# Surrogate-model predictions for known or invented materials

Formula	Symmetry	System	Method	Remark	(+/0) charge transition level below the CBM [eV]
GaN	P63mc	Co on Ga's site	ML-r2SCAN with HSE06 band edges	further charges may be stable	2.70
CuLaO2	R-3m	Ni substituting for Cu (Ni_{Cu})	ML-r2SCAN with HSE06 band edges	further charges may be stable	2.49
CdMgTe2	Cm	Ga substituting for Mg (Ga_{Mg})	ML-r2SCAN+rVV10 with HSE06 band edges	further charges may be stable	0.47
SnMgAg2Se4	I-4	Sn-on-Ag antisite defect (Sn_{Ag})	ML-HSE06	further charges may be stable	0.07
Sn2BaS5	Pnma	native S interstitial (S_{i})	ML-DD-RSH-CAM	further charges may be stable	1.77
AlInN2	I-42d	Si substituting for Al (Si_{Al})	ML-HSE06	further charges may be stable	0.03
In2Ba4Te2Se5	P4/mbm	Mg substituting for Te (Mg_{Te})	ML-r2SCAN+rVV10 with HSE06 band edges	further charges may be stable	1.48
GaZnON	Pca21	S substituting for N (S_{N})	ML-HSE06	further charges may be stable	0.04
barium fluoride (BaF2)	Fm-3m	O substituting for F (O_{F})	ML-DD-RSH-CAM	further charges may be stable	7.61
CdCu2SiTe4	I-42m	Zn substituting for Cu (Zn_{Cu})	ML-r2SCAN+rVV10 with HSE06 band edges	further charges may be stable	0.01
Sn7GeO16	Immm	Cu interstitial defect (Cu_{i})	ML-HSE06	further charges may be stable	0.01
SnZr7Pb8O24	Pm-3m	native O interstitial (O_{i})	ML-HSE06	further charges may be stable	3.02